Estimates from a network trained on simulations for possibly hypothetical materials (not calculations):

According to ML-r2SCAN+rVV10, amorphous Nb-Si-Hf-P-O (cation ratio Nb:Si:Hf:P = 42:31:19:8) (remark: a learned potential made the glass) has a mass per unit volume of 4.19 g/cc. At the ML-r2SCAN+rVV10 level, amorphous Al-Ta-Hf-O (cation ratio Al:Ta:Hf = 45:36:19) (remark: a learned potential made the glass) shows a mass per unit volume of 6.54 g/cc.